Surrogate-model predictions

{"compound": "corundum (Al2O3)", "system": "extra, interstitial O atom beside Nb substituting for Al", "method": "ML-estimated HSE06", "binding energy for E_F pinned at the valence band's top [eV]": -0.79}
{"compound": "monoclinic HfO2", "system": "nearest-neighbor pair of a Cu atom at an interstitial site and a Re_Hf substitution", "method": "estimated HSE06", "binding energy (positive if they attract) (Re_Hf(0) + Cu_i(+1) → Re_Hf–Cu_i(+1)) [eV]": 0.54}